According to ML-HSE, a hydrogen interstitial defect in WS2 in P6_3/mmc (remark: further charges may be stable) has a charge-state transition level (+/0) referenced to the VBM of 1.10 eV.